Machine-learning estimates, not calculations

Ia-3 Lu2O3(110) on Pnma P2O5(100)
functional: ML-estimated r²SCAN+rVV10
ideal work of separation: 0.62 J m-2

monoclinic Pt$_3$Si (11$\bar{1}$) on top of orthorhombic TlF (100)
functional: ML-estimated r²SCAN+rVV10
remark: this method failed a lab check: work of separation
ideal work of separation: 0.84 J m-2

tetragonal GeO$_2$ (110) on top of cubic TiCoSb (110)
functional: ML-estimated r²SCAN+rVV10
ideal work of separation: 1.47 J m-2

ε-Cu$_{15}$Si$_4$ (100) on top of tetragonal RuIn$_3$ (001)
functional: ML-estimated r²SCAN+rVV10
remark: this method failed a lab check: work of separation
ideal work of separation: 2.31 J m-2

cubic PtSn$_2$ (110) on top of cubic ZnS (110)
functional: ML-estimated r²SCAN+rVV10
remark: this method failed a lab check: work of separation
ideal work of separation: 0.51 J m-2

Au (111) on HfO$_2$ (110) (polar orthorhombic hafnia type)
functional: ML-estimated r²SCAN+rVV10
remark: this method failed a lab check: a work of adhesion's change between two substrates
ideal work of separation: 1.03 J m-2

γ-Ni (111) on top of 413 MAX phase AlTi$_4$N$_3$ (0001)
functional: ML-estimated r²SCAN+rVV10
ideal work of separation: 5.55 J m-2

cubic CdS (100) on top of matlockite-type CaHBr (001)
functional: ML-estimated r²SCAN+rVV10
ideal work of separation: 0.21 J m-2

Sr (001) on Si-ended X1 oxyorthosilicate-structured La$_2$SiO$_5$ (010)
functional: ML-estimated r²SCAN+rVV10
remark: this method failed a lab check: a work of adhesion's change between two substrates
ideal work of separation: 0.8 J m-2

Ca (001) on wolframite-structured InTaO$_4$ (010)
functional: ML-estimated r²SCAN+rVV10
remark: this method failed a lab check: a work of adhesion's change between two substrates
ideal work of separation: 2.67 J m-2

monoclinic NbSe$_3$ (001) on top of tetragonal Sr$_3$SiO$_5$ (110)
functional: ML-estimated r²SCAN+rVV10
remark: this method failed a lab check: work of separation
ideal work of separation: 0.74 J m-2

hexagonal MoP (10$\bar{1}$0) on top of hexagonal BeO (11$\bar{2}$0)
functional: ML-estimated r²SCAN+rVV10
remark: this method failed a lab check: work of separation
ideal work of separation: 0.46 J m-2

tetragonal NbAs (001) on top of orthorhombic LaYO$_3$ (001)
functional: ML-estimated r²SCAN+rVV10
remark: this method failed a lab check: work of separation
ideal work of separation: 2.6 J m-2

Sr (001) on C40-structured TaSi$_2$ (0001)
functional: ML-estimated r²SCAN+rVV10
remark: this method has passed no lab check, and failed one on pairs that react
ideal work of separation: 1.87 J m-2

cubic LaZn (111) on top of face-centered cubic Pt (100)
functional: ML-estimated r²SCAN+rVV10
ideal work of separation: 4.53 J m-2

I-42m V3S(100) on Pa-3 RuTe2(100)
functional: ML-estimated r²SCAN+rVV10
remark: this method failed a lab check: work of separation
ideal work of separation: 2.27 J m-2